| Compound | Theory | Predicted second layer's gap [eV] |
|---|---|---|
| interface of Al0.25In0.75P with GaSb0.125As0.875, (001) orientation, at the in-plane lattice constant of GaAs | ML-HSE06 + spin-orbit coupling | 1.05 |
| interface of ZnO with Al0.8125In0.1875N, (0001) orientation, at the in-plane lattice constant of InN | ML-HSE06 + spin-orbit coupling | 2.06 |
| Al0.75Ga0.25As/Al0.3125Ga0.6875As0.375Sb0.625 on In0.045Ga0.955As(001) | ML-HSE06 + spin-orbit coupling | 0.99 |
| InAs/MgSe0.25Te0.75 on InSb(001) | ML-HSE06 + spin-orbit coupling | 2.37 |
| GaAs0.3125P0.6875/In0.125Ga0.875As on In0.375Al0.625As(001) | ML-HSE06 + spin-orbit coupling | 0.74 |
| interface of AlSb0.5As0.5 with In0.75Al0.25As0.75P0.25, (001) orientation, at the in-plane lattice constant of InAs | ML-HSE06 + spin-orbit coupling | 0.82 |
| interface of Al0.8125In0.1875Sb with InSb0.1875As0.8125, (001) orientation, at the in-plane lattice constant of GaSb | ML-HSE06 + spin-orbit coupling | 0.108 |
| interface of ZnTe with InN, (0001) orientation, at the in-plane lattice constant of Al0.1875Ga0.8125N | ML-HSE06 + spin-orbit coupling | 0.65 |
| interface of In0.25Al0.25Ga0.5As with Al0.375Ga0.625As0.9375Sb0.0625, (001) orientation, at the in-plane lattice constant of In0.875Al0.125As | ML-HSE06 + spin-orbit coupling | 0.71 |
| interface of In0.875Ga0.125As0.875Sb0.125 with CdS, (001) orientation, at the in-plane lattice constant of MgS0.375Se0.625 | ML-HSE06 + spin-orbit coupling | 2.09 |
| Al0.1875Ga0.8125As/MgS0.8125Se0.1875 on In0.25Ga0.75As(001) | ML-HSE06 + spin-orbit coupling | 4.07 |
| interface of Mg0.5625Hg0.4375S with Ge, (001) orientation, at the in-plane lattice constant of GaAs0.375P0.625 | ML-HSE06 + spin-orbit coupling | 0.71 |
| interface of GaAs with Cd0.4375Mg0.5625S0.8125Se0.1875, (001) orientation, at the in-plane lattice constant of GaAs | ML-HSE06 + spin-orbit coupling | 2.96 |
| interface of Ga0.125In0.875As with Al0.5In0.5As, (001) orientation, at the in-plane lattice constant of AlAs | ML-HSE06 + spin-orbit coupling | 1.51 |
| interface of Ga0.4375In0.5625As with Ga0.6875In0.3125As, (001) orientation, at the in-plane lattice constant of AlAs0.6875Sb0.3125 | ML-HSE06 + spin-orbit coupling | 0.70 |
| interface of MgS0.5Se0.4375Te0.0625 with Ga0.25Al0.75As, (001) orientation, at the in-plane lattice constant of Ge0.96875Sn0.03125 | ML-HSE06 + spin-orbit coupling | 1.93 |
| interface of Sn0.125Si0.875 with Ge0.8125Si0.1875, (001) orientation, at the in-plane lattice constant of In0.0125Al0.9875As | ML-HSE06 + spin-orbit coupling | 0.85 |
| ZnS0.25Se0.75/GaAs0.75P0.25 on GaAs(001) | ML-HSE06 + spin-orbit coupling | 1.54 |
| interface of Ga0.625Al0.375P with AlP, (001) orientation, at the in-plane lattice constant of AlAs0.5625P0.4375 | ML-HSE06 + spin-orbit coupling | 2.00 |
| interface of In0.375Al0.5625Ga0.0625As0.25Sb0.75 with In0.3125Al0.4375Ga0.25As, (110) orientation, at the in-plane lattice constant of InAs | ML-HSE06 + spin-orbit coupling | 0.614 |
| interface of GaP0.6875As0.3125 with Ga0.0625In0.9375P, (001) orientation, at the in-plane lattice constant of InP | ML-HSE06 + spin-orbit coupling | 1.37 |
| Al0.0625Ga0.9375P0.375Sb0.625/GaAs0.875P0.125 on In0.5Al0.5As0.3125P0.6875(110) | ML-HSE06 + spin-orbit coupling | 1.04 |
| interface of InP with Mg0.8125Hg0.1875Se, (001) orientation, at the in-plane lattice constant of InP | ML-HSE06 + spin-orbit coupling | 2.36 |
| interface of In0.125Ga0.875As0.25Sb0.75 with In0.25Al0.75As0.1875Sb0.8125, (001) orientation, at the in-plane lattice constant of InP | ML-HSE06 + spin-orbit coupling | 1.05 |